amorphous Ti34Nb22B44 (at.%) was studied in ML-r2SCAN (remark: a learned potential made the glass), where its density equals 5.74 g/cm³.
amorphous Zr0.89Lu0.11O1.46N0.32 was studied in ML-r²SCAN+rVV10 (remark: a learned potential made the glass), where its density equals 5.97 g/cm³.
amorphous Al2O3–SnO2–La2O3 (64.3 mol% Al2O3, 26.1 mol% SnO2, 9.6 mol% La2O3) was studied in ML-r²SCAN+rVV10 (remark: a learned potential made the glass), where its density equals 4.29 g/cm³.
Within ML-r²SCAN+rVV10, Pb65Ag19Sc16 glass (at.%) (remark: a learned potential made the glass) is found to have a density of 8.44 g/cm³.
amorphous Al2O3–ZrO2–Nb2O5 (50.4 mol% Al2O3, 45 mol% ZrO2, 4.7 mol% Nb2O5) was studied in ML-r²SCAN+rVV10 (remark: a learned potential made the glass), where its density equals 4.11 g/cm³.
Within ML-r²SCAN+rVV10, amorphous ZnO–In2O3–SiO2 (49.4 mol% ZnO, 23.5 mol% In2O3, 27.2 mol% SiO2) (remark: a learned potential made the glass) is found to have a density of 5.38 g/cm³.
Within ML-r²SCAN+rVV10, amorphous ZnO–Ga2O3–In2O3–HfO2 (57.5 mol% ZnO, 23.3 mol% Ga2O3, 13.7 mol% In2O3, 5.5 mol% HfO2) (remark: a learned potential made the glass) is found to have a density of 5.96 g/cm³.
Within ML-r²SCAN+rVV10, amorphous Ag40S40Al10Ge10 (remark: a learned potential made the glass) is found to have a density of 5.60 g/cm³.
Within ML-r²SCAN+rVV10, amorphous Zr57Ta43 oxide (remark: a learned potential made the glass) is found to have a density of 6.67 g/cm³.
Within ML-r²SCAN+rVV10, amorphous Na2O–Al2O3 (67 mol% Na2O, 33 mol% Al2O3) (remark: a learned potential made the glass) is found to have a density of 2.70 g/cm³.
amorphous Sr28Al20Se23S29 (at.%) was studied in ML-r²SCAN+rVV10 (remark: a learned potential made the glass), where its density equals 3.83 g/cm³.
amorphous Ge66Te8Se8S18 (at.%) was studied in ML-r²SCAN+rVV10 (remark: a learned potential made the glass), where its density equals 4.70 g/cm³.
amorphous HfO2–La2O3–SiO2 (51.2 mol% HfO2, 22 mol% La2O3, 26.8 mol% SiO2) was studied in ML-r²SCAN+rVV10 (remark: a learned potential made the glass), where its density equals 6.75 g/cm³.
Within ML-r²SCAN+rVV10, amorphous HfO2–SiO2–Ta2O5 (76.5 mol% HfO2, 21.4 mol% SiO2, 2 mol% Ta2O5) (remark: a learned potential made the glass) is found to have a density of 7.85 g/cm³.
amorphous TeO2-SiO2 (molar ratio 81:19) was studied in ML-r²SCAN+rVV10 (remark: a learned potential made the glass), where its density equals 5.09 g/cm³.
Within ML-r2SCAN, amorphous Fe60P25B15 (remark: a learned potential made the glass) is found to have a density of 6.51 g/cm³.
Within ML-r²SCAN+rVV10, amorphous Si0.49Hf0.4Nb0.11O1.44N0.41 (remark: a learned potential made the glass) is found to have a density of 5.64 g/cm³.
Within ML-r²SCAN+rVV10, amorphous Si14P29Se49S8 (at.%) (remark: a learned potential made the glass) is found to have a density of 3.25 g/cm³.
Within ML-r²SCAN+rVV10, amorphous Hf79Fe21 oxide (remark: a learned potential made the glass) is found to have a density of 8.85 g/cm³.
amorphous MgO–ZrO2 (66 mol% MgO, 34 mol% ZrO2) was studied in ML-r²SCAN+rVV10 (remark: a learned potential made the glass), where its density equals 4.09 g/cm³.
Within ML-r²SCAN+rVV10, amorphous Ge51Si19Se30 (at.%) (remark: a learned potential made the glass) is found to have a density of 4.47 g/cm³.
W69Hf20Al11 glass (at.%) was studied in ML-r2SCAN (remark: a learned potential made the glass), where its density equals 15.77 g/cm³.
Within ML-r²SCAN+rVV10, amorphous Al2O3–SiO2–Na2O (48.4 mol% Al2O3, 43.8 mol% SiO2, 7.8 mol% Na2O) (remark: a learned potential made the glass) is found to have a density of 2.75 g/cm³.
Within ML-r²SCAN+rVV10, amorphous Si44Cu43Al13 oxide (remark: a learned potential made the glass) is found to have a density of 3.35 g/cm³.
amorphous GeO2–SiO2 (57 mol% GeO2, 43 mol% SiO2) was studied in ML-r²SCAN+rVV10 (remark: a learned potential made the glass), where its density equals 3.03 g/cm³.
Within ML-r²SCAN+rVV10, amorphous Ge37Te55S8 (at.%) (remark: a learned potential made the glass) is found to have a density of 5.18 g/cm³.
Fe74Ni9B17 glass (at.%) was studied in ML-r2SCAN (remark: a learned potential made the glass), where its density equals 7.52 g/cm³.
Within ML-r²SCAN+rVV10, amorphous Al0.61Zr0.26Si0.13O1.19N0.34 (remark: a learned potential made the glass) is found to have a density of 3.80 g/cm³.
amorphous Ti87Y13 oxide was studied in ML-r²SCAN+rVV10 (remark: a learned potential made the glass), where its density equals 4.14 g/cm³.
Within ML-r²SCAN+rVV10, amorphous SnO2-In2O3-Ga2O3 (molar ratio 66.7:18:15.3) (remark: a learned potential made the glass) is found to have a density of 6.44 g/cm³.
amorphous HfO2–Nb2O5–GeO2 (52.4 mol% HfO2, 19 mol% Nb2O5, 28.6 mol% GeO2) was studied in ML-r²SCAN+rVV10 (remark: a learned potential made the glass), where its density equals 6.29 g/cm³.
amorphous Sn39Cr33Si16W12 oxide was studied in ML-r²SCAN+rVV10 (remark: a learned potential made the glass), where its density equals 4.95 g/cm³.